# Values estimated by a neural network for real and hypothetical materials (not calculations)

Formula; Space group; System; Theory; Remark; Result
Ba2MgPd4Sb3 (112); P-4m2, #115; -; ML-r2SCAN+rVV10; -; workfunction 3.59 eV
C14H13AgSnF4N5; P-1, #2; -; ML-r2SCAN+rVV10; -; electron band mass 5.6 m_e
PaScSe4; R-3m, #166; Pa-on-Se antisite defect; ML-r2SCAN+rVV10 with HSE06 band edges; further charges may be stable; (0/+) defect level above the top of the valence band 1.12 eV
junction between Ge and InAlAs (12.5% In) on GaAs(110); -; -; ML-HSE06 with spin–orbit coupling; this method failed a lab check; valence band offset Ev(Ge) − Ev(In0.125Al0.875As) 1.07 eV
BeCdO2; Pna2_1, #33; -; ML-r2SCAN meta-GGA; without LO-TO splitting; highest-frequency Γ mode without LO–TO splitting 771 1/cm
InSbO4; Cmmm; -; ML-HSE06 hybrid DFT; -; ε∞ 3.93
amorphous SiO2/HfO2 with a mixed-oxide dipole layer (50% Dy, 50% Yb); -; -; ML-r2SCAN meta-GGA; "a learned potential made the glass; this method failed a lab check; the HfO2 is largely crystalline"; gate threshold voltage shift -0.339 V
amorphous boron-tellurium-sulfur (18 at.% B, 35 at.% Te and 47 at.% S); -; -; ML-r2SCAN with HSE06's shift; "a learned potential made the glass; this method failed a lab check"; estimated Tauc gap 0.98 eV